{"compound": "La3O2F5", "space_group": "Pnma", "method": "ML-r2SCAN", "E_CB2 − E_CB1 [eV]": 0.00}
{"compound": "CdAl2Se2S2", "space_group": "P1", "method": "ML-r2SCAN", "E_CB2 − E_CB1 [eV]": 0.84}
{"compound": "NaZnGaSe3", "space_group": "Cm", "method": "ML-r2SCAN", "E_CB2 − E_CB1 [eV]": 1.47}
{"compound": "C12H26As2", "space_group": "P-1", "method": "ML-r2SCAN+rVV10", "E_CB2 − E_CB1 [eV]": 0.23}
{"compound": "Ag15Nb2V3S20", "space_group": "P-42m", "method": "ML-r2SCAN+rVV10", "E_CB2 − E_CB1 [eV]": 0.02}
{"compound": "C8H16Cl2O6Cd", "space_group": "P21/c", "method": "ML-r2SCAN+rVV10", "E_CB2 − E_CB1 [eV]": 0.08}
{"compound": "Cs2AgAlCl6", "space_group": "I4/mmm", "method": "ML-r2SCAN+rVV10", "E_CB2 − E_CB1 [eV]": 2.53}
{"compound": "Ba2Si2Se5", "space_group": "Pna21", "method": "ML-r2SCAN+rVV10", "E_CB2 − E_CB1 [eV]": 0.00}
{"compound": "ZnGa2SN4", "space_group": "I-42m", "method": "ML-r2SCAN", "E_CB2 − E_CB1 [eV]": 1.37}
{"compound": "ordered In0.5Ga1.5O3", "space_group": "Cm", "method": "ML-r2SCAN", "E_CB2 − E_CB1 [eV]": 3.42}
{"compound": "ordered KIn0.5Ga0.5S2", "space_group": "C2/c", "method": "ML-r2SCAN", "E_CB2 − E_CB1 [eV]": 0.58}
{"compound": "BaCaMgP2", "space_group": "Cmc21", "method": "ML-r2SCAN+rVV10", "E_CB2 − E_CB1 [eV]": 1.27}
{"compound": "C9H8P2S5", "space_group": "P-1", "method": "ML-r2SCAN+rVV10", "E_CB2 − E_CB1 [eV]": 0.05}
{"compound": "C15H18NOAs", "space_group": "P21", "method": "ML-r2SCAN+rVV10", "E_CB2 − E_CB1 [eV]": 0.01}
{"compound": "K3AgF4", "space_group": "I4/mmm", "method": "ML-r2SCAN", "E_CB2 − E_CB1 [eV]": 3.54}
{"compound": "C2H2Cu3I2N3", "space_group": "P2/c", "method": "ML-r2SCAN+rVV10", "E_CB2 − E_CB1 [eV]": 0.03}
{"compound": "RbSbO3", "space_group": "Pnma", "method": "ML-r2SCAN", "E_CB2 − E_CB1 [eV]": 0.82}
{"compound": "SrAgInSe3", "space_group": "P21/m", "method": "ML-r2SCAN+rVV10", "E_CB2 − E_CB1 [eV]": 0.82}
{"compound": "Cs2BiMoO4(PO4)", "space_group": "Ibca", "method": "ML-r2SCAN", "E_CB2 − E_CB1 [eV]": 0.01}
{"compound": "HfGeSe4", "space_group": "P61", "method": "ML-r2SCAN+rVV10", "E_CB2 − E_CB1 [eV]": 0.06}
{"compound": "BaGa2GeS6", "space_group": "P1", "method": "ML-r2SCAN", "E_CB2 − E_CB1 [eV]": 0.28}
{"compound": "Cu2H2AgClN2S2", "space_group": "P212121", "method": "ML-r2SCAN+rVV10", "E_CB2 − E_CB1 [eV]": 0.08}
{"compound": "Y6Ga4B2O15", "space_group": "P4/m", "method": "ML-r2SCAN", "E_CB2 − E_CB1 [eV]": 0.28}
{"compound": "NaAg2RhF6", "space_group": "R-3", "method": "ML-r2SCAN", "E_CB2 − E_CB1 [eV]": 1.00}
{"compound": "C5H11IN4O", "space_group": "P21", "method": "ML-r2SCAN+rVV10", "E_CB2 − E_CB1 [eV]": 0.01}
{"compound": "magnesium sulfate", "space_group": "Pmn21", "method": "ML-r2SCAN", "E_CB2 − E_CB1 [eV]": 1.59}
{"compound": "RbMgInBr6", "space_group": "P-31c", "method": "ML-r2SCAN+rVV10", "E_CB2 − E_CB1 [eV]": 0.12}
{"compound": "ordered BaSe0.5S0.5", "space_group": "P21/m", "method": "ML-r2SCAN+rVV10", "E_CB2 − E_CB1 [eV]": 0.18}
{"compound": "Ca6SiSn2Se12", "space_group": "Pnma", "method": "ML-r2SCAN+rVV10", "E_CB2 − E_CB1 [eV]": 0.03}
{"compound": "SnGe2S3", "space_group": "P21/m", "method": "ML-r2SCAN+rVV10", "E_CB2 − E_CB1 [eV]": 0.39}
{"compound": "C5H6Cl2HgBr2N2", "space_group": "P-1", "method": "ML-r2SCAN+rVV10", "E_CB2 − E_CB1 [eV]": 0.10}
{"compound": "magnesium nitride", "space_group": "Pbcn", "method": "ML-r2SCAN", "E_CB2 − E_CB1 [eV]": 1.63}